# A fitted model's guesses for possibly hypothetical materials (not first-principles results)

When tetragonal AgCu₂SbSe₄ (I-42m, #121) is calculated with ML-r2SCAN, the splitting of the top two valence bands is 0.000 eV. We ran ML-r2SCAN+rVV10 on K2LiLuBi2 (Ibam) and found that its splitting of the top two valence bands is 0.503 eV. We ran ML-r2SCAN on cubic RbGe (P-43n, #218) and found that its splitting of the top two valence bands is 0.000 eV. When trigonal FrNaS (P321, #150) is calculated with ML-r2SCAN+rVV10, the splitting of the top two valence bands is 0.002 eV. We ran ML-r2SCAN+rVV10 on Li5HoHfSe6 (P1) and found that its splitting of the top two valence bands is 0.018 eV. We ran ML-r2SCAN+rVV10 on trigonal RbCdBiBr₆ (P312, #149) and found that its splitting of the top two valence bands is 0.171 eV. We ran ML-r2SCAN on monoclinic BaSO₃ (P2₁/m, #11) and found that its splitting of the top two valence bands is 0.009 eV. We ran ML-r2SCAN on triclinic C₁₀H₁₀ClN₃O₂S (P-1, #2) and found that its splitting of the top two valence bands is 0.027 eV.